Surrogate-model predictions

NiMnSb(111) [F-43m] on top of Nb6C5(11-1) [C2/m] by surrogate r2SCAN+rVV10 -> work of separation 3.5 J/m²